Machine-learning estimates, not calculations

ML-estimated r2SCAN+rVV10 gives Y (0001) on cubic perovskite-structured KMgF3 (110) (remark: this method failed a lab check: a work of adhesion's change between two substrates) a work of separation W_sep of 0.9 J m⁻².

ML-estimated r2SCAN+rVV10 gives Cmcm TaB(010) on I4/mmm Na2HgO2(110) (remark: this method failed a lab check: work of separation) a work of separation W_sep of 3.99 J m⁻².